Machine-learning estimates (not simulated directly):

Within ML-r2SCAN+rVV10, a (100)-oriented surface of AgSnO(AsO₄) (space group C2/c, no. 15) is found to have an IP of 6.33 eV.